# Surrogate-model predictions for materials that may not exist (not calculations)

When Fe3Si on Si(001), with segregated Se is calculated with ML-r2SCAN, the interface energy is 2.0 J/m².
We ran ML-HSE06 + spin-orbit coupling on the Al0.125Ga0.875P/Al0.125Ga0.875As0.9375P0.0625 interface, (001) orientation, at the in-plane lattice constant of GaAs (remark: this method failed a lab check) and found that its hole barrier from the first layer into the second is -0.3 eV.
We ran ML-r2SCAN on LiAuTe [F-43m] and found that its predicted band gap is 0.0 eV.
We ran an ML model of a dielectric-dependent hybrid + spin-orbit coupling on the β-Al0.5In0.25Ga1.25O3/β-Al1.5In0.25Ga0.25O3 interface, (010) orientation, at the in-plane lattice constant of β-Y2O3 (remark: this method failed a lab check) and found that its hole barrier from the first layer into the second is 0.3 eV.
We ran ML-r2SCAN+rVV10 on Si–Sb–Se glass (8 at.% Si, 10 at.% Sb and 82 at.% Se) (remark: a learned potential made the glass) and found that its Young's modulus is 13 GPa.
We ran ML-r2SCAN on Zn in Ag at 450 K and found that its free energy of segregation to grain boundaries is -0.1 eV.
When P-6m2 TaN(10-10) on P212121 GeF2(101) is calculated with ML-r2SCAN+rVV10 with HSE06 band edges (remark: this method failed a lab check), the electron barrier is 3.1 eV.
We ran ML-r2SCAN+rVV10 with HSE06 band edges on P-6m2 TaN(10-11) on Imma MgB7(001) (remark: this method failed a lab check) and found that its electron barrier is 0.7 eV.
When GdBiTe3 [R3m] is calculated with ML-PBEsol, on the structure from r2SCAN+rVV10, the electronic permittivity is 16.
We ran ML-r2SCAN+rVV10 on CdAl4Sb4Te (012) [Fdd2] and found that its ionization energy is 5.2 eV.
We ran ML-DD-RSH-CAM on a V_N center in Sc7BN8 [Cm] (remark: further charges may be stable) and found that its transition level above valence band (0/-1) is 2.1 eV.
We ran ML-HSE06 on a learned potential's paths on migration of the S vacancy in ordered CdSe0.25S0.75 [P-43m] (ion charge: -2, path: the easiest) and found that its migration barrier is 1.2 eV.
When the (101) surface of U2Cu3Si4 [Cmce] is calculated with ML-RPBE, the adsorption energy of H by RPBE is -0.4 eV.
When Sn0.47Zn0.39In0.07Ga0.07Ox glass is calculated with ML-r2SCAN+rVV10 (remark: a learned potential made the glass), the formation energy is -1.7 eV/atom.
When a ZnGeP2(100)/In2Si2O7(010) stack is calculated with ML-r2SCAN+rVV10 with HSE06 band edges, the valence offset (film less substrate) is 3.2 eV.
We ran ML-r2SCAN+U on Co4Bi6O13 (110) [I-43m] (from the bulk band edges) and found that its ionization energy is 5.2 eV.
We ran ML-r2SCAN+rVV10 on Y-Si-O-N glass (cation ratio Y:Si = 84:16, N/(N+O) = 0.27) (remark: a learned potential made the glass) and found that its formation energy is -3.1 eV/atom.
When the Cr(110)/AgInTe2(001) contact is calculated with ML-r2SCAN+rVV10 with HSE06 band edges (remark: this method failed a lab check), the electron barrier is 0.4 eV.
We ran ML-HSE06 on ordered Mg0.25Cd0.75Se (110) [P-43m] (from the bulk band edges) and found that its ionization energy is 6.5 eV.
When YGaO3 (101) [Pnma] is calculated with ML-r2SCAN+U, the ionization energy is 6.5 eV.
When a Rh2Si/GaN(000-1) Schottky junction is calculated with ML-r2SCAN with HSE06 band edges (remark: this method failed a lab check), the electron barrier is 1.1 eV.
When SrEuMnO4 [I4mm] is calculated with ML-r2SCAN+U, the energy of formation is -2.8 eV/atom.
When Mg16PS15 [Fmm2] is calculated with ML-HSE06, the predicted band gap is 1.6 eV.
When Si-Sc-O-N glass (cation ratio Si:Sc = 83:17, N/(N+O) = 0.35) is calculated with ML-HSE06 (remark: a learned potential made the glass), the predicted gap with tail states is 4.3 eV.
When the AlSb/In0.4375Ga0.5625Sb interface, (001) orientation, at the in-plane lattice constant of GaSb is calculated with ML-HSE06 + spin-orbit coupling (remark: this method failed a lab check), the electron barrier from the first layer into the second is -0.6 eV.
We ran ML-r2SCAN on the MgNi/amorphous HfO2 interface (remark: a learned potential made the glass; this method failed a lab check) and found that its effective work function is 3.4 eV.
We ran ML-r2SCANh on Cs3NaW2S8 [P-3m1] and found that its energy of formation is -1.1 eV/atom.
When I4/mcm Ta2Ni(101) on Pnma LaRhO3(110) is calculated with ML-r2SCAN+rVV10 with HSE06 band edges (remark: this method failed a lab check), the electron barrier is 0.6 eV.
We ran ML-r2SCAN+rVV10 on Cs2KGaP2 [Ibam] and found that its mean electron mass is 0.4 m_e.
When amorphous Zr0.6Ho0.4O1.8 deposited on InP is calculated with ML-r2SCAN with hybrid band edges (remark: a learned potential made the glass; this method failed a lab check; 4f levels left out), the electron barrier is 2.3 eV.
We ran ML-r2SCAN on Si0.6Ta0.33Nb0.07Ox glass (remark: a learned potential made the glass) and found that its static dielectric constant is 8.
We ran ML-r2SCAN+rVV10 with HSE06 band edges on a GaAs(110)/ScAlN2(100) [wurtzite (11-20)] stack and found that its valence offset (film less substrate) is 1.5 eV.